Estimates, from a fitted model

A: Fe₁.₈Cu₀.₂O₃ has an ML-estimated highest phonon frequency of 648 cm-1.
A: Al0.25Ga0.75GeTe [R-3m] has an ML-estimated forbidden gap of 1.53 electron volts.
A: La₃RbMnP₃As has an ML-estimated enthalpy of formation from the elements of -1.2 eV/atom.
A: Pb₀.₇Ge₀.₃S has an ML-estimated forbidden gap of 1.24 electron volts.
A: Y3PbC (Pm-3m) has an ML-estimated lattice constant a of 4.889 Å.
A: Sr₂ZnTi₂O₇ has an ML-estimated static dielectric constant of 50.
A: Be3ZnHg3Se2Cl10 has an ML-estimated forbidden gap of 3.45 electron volts.
A: Fm-3m Ce0.3La0.7N0.94 has an ML-estimated total thermal conductivity of 4.5 W/(m K).
A: Cs₃Si has an ML-estimated enthalpy of formation from the elements of -0.03 eV/atom.
A: K₂O₁₁Se₂W₂ has an ML-estimated forbidden gap of 3.54 electron volts.
A: Zr2HN3 has an ML-estimated forbidden gap of 3.21 electron volts.
A: Tb₂PdO₄ (P4/ncc) has an ML-estimated static dielectric constant of 20.